Predictions of a model fitted to DFT for possibly hypothetical materials.

PtBi2 in contact with GaN(000-1)
functional: ML-DFT (r2SCAN)
γ_int: 1.73 J m-2

Cs3RbAu2H6 (cesium rubidium gold hydride) in P-3m1
functional: ML-r²SCAN+rVV10
effective mass of electrons: 0.62 m₀